Formula, Symmetry, Case, Method, Remark, Result
monoclinic Ir1 Mg1 O15 Sb2 W2, P21, -, ML-r2SCAN+rVV10, -, electron band mass 3.4 m0
tetragonal Ca1 Hf1 Mn2 Rh2 Ti3, P4/nmm, -, ML-DFT (r2SCAN), -, bulk modulus B 79 GPa
Pm-3m HoRh(110) on R-3 NaBiO3(0001), -, -, ML-r2SCAN+rVV10, this method failed a lab check, work of separation (WoS) 4.98 J m⁻²
orthorhombic Ge3 Pt1 Sc4, Pmm2, -, ML-DFT (r2SCAN), -, shear modulus 51 GPa
hexagonal K2PdF6 (potassium hexafluoropalladate(IV)), P63mc, -, ML-r2SCAN+rVV10, -, shear modulus 15.3 GPa
orthorhombic Fe1 O8 Sb1 Zr2, Cmmm, -, ML-hybrid DFT (HSE06), -, predicted band-gap energy 3.49 eV
orthorhombic Al1 Sn4 Sr1, Cmcm, -, ML-DFT (r2SCAN), -, plasma energy ħω_p 4.91 eV
cubic C31 Zr32, Pm-3m, (211)-oriented surface, ML-DFT (r2SCAN), -, specific surface energy 2.58 J m⁻²
monoclinic H17C15N5O4, P21, -, ML-r2SCAN+rVV10, -, shear modulus 5.8 GPa
orthorhombic Mg2 N5 Zr3, Immm, -, ML-DFT (r2SCAN), -, resistivity ρ at 300 K 41.3 uOhm cm
GaP0.25As0.75/Sn0.125Ge0.875 interface on a (001) GaAs substrate, -, -, ML-HSE06 + spin-orbit coupling, this method failed a lab check, VBM of GaAs0.75P0.25 relative to Ge0.875Sn0.125 -0.89 eV
ZnS0.0625Se0.9375/Ge on Si(001), -, -, ML-HSE06 + spin-orbit coupling, this method failed a lab check, VBM of ZnS0.0625Se0.9375 relative to Ge -1.54 eV